ML estimates (not calculations)

When the cubic Cu(110)/orthorhombic BaTiO3(100) interface is calculated with ML-r2SCAN+rVV10 (remark: this method failed a lab check), the work of interfacial separation is 1.46 J/m^2.

We ran ML-r2SCAN+rVV10 on the orthorhombic NiGe(011)/hexagonal CdS(11-20) interface (remark: this method failed a lab check) and found that its work of interfacial separation is 0.92 J/m^2.

When the cubic ZnAl2S4(100)/monoclinic HfO2(10-1) interface is calculated with ML-r2SCAN+rVV10 (remark: this method failed a lab check), the work of interfacial separation is 1.41 J/m^2.

We ran ML-r2SCAN+rVV10 on the cubic Yb(110)/tetragonal TaNi2(110) interface (remark: this method failed a lab check) and found that its work of interfacial separation is 2.66 J/m^2.